# ML estimates for materials that may not exist (not simulated directly)

Zr12GaAgPt2 [No. 115]
functional: ML-r²SCAN
bulk modulus: 118 GPa

Ru/6H-SiC (000-1) Schottky junction
functional: ML-r²SCAN
interface energy: 1.38 J/m²

hexagonal WN (0001) on a tetragonal ZrSiSe (001) substrate
functional: ML-r2SCAN+rVV10
remark: this method failed a lab check
work of separation: 2.22 J/m²

Mg5As3H [P63/mcm], (11-21) surface, from the bulk band edges
functional: ML-r2SCAN+rVV10
ionization energy: 4.47 eV

Pt2B [No. 140]
functional: ML-r²SCAN
remark: without LO-TO splitting
highest zone-center phonon: 495 cm⁻¹

Ba2ZnHfS5 [Cmc21]
functional: ML-HSE06
electronic permittivity: 5.48

HfB2 on AlGaN2(10-10)
functional: ML-r2SCAN with HSE06 band edges
remark: this method failed a lab check
electron barrier: 1.67 eV

ordered Ba0.4Ca0.6O [No. 139]
functional: ML-DD-r2SCANH with spin-orbit coupling
estimated band gap: 4.67 eV

Pb2Sn7Zn10 [P4/mmm]
functional: ML-r2SCAN+rVV10
estimated band gap: 0.00 eV

cubic Laves phase LuIr2 (110) deposited on cubic BN (110)
functional: ML-r2SCAN+rVV10 with HSE06 band edges
remark: this method failed a lab check
electron barrier: 2.96 eV

PdAs2S4 [No. 143], (01-11) slab
functional: ML-r2SCAN+rVV10
ionization energy: 5.55 eV

interface between Pd (111) and lithiophosphate-type Li3PO4 (110)
functional: ML-r2SCAN+rVV10 with HSE06 band edges
electron barrier: 5.18 eV

NpVN2 [No. 62]
functional: ML-r²SCAN
shear modulus: 132 GPa

single-layer PtTe2 contacted by Pb (111)
functional: ML-r2SCAN+rVV10
unrelaxed work of separation: 0.53 J/m²

Mo5SiB2 [No. 140], (101) slab
functional: ML-r²SCAN
surface energy: 3.01 J/m²

Cs2(NH3)4SeO4 [No. 114]
functional: ML-r2SCAN+rVV10
shear modulus: 8.2 GPa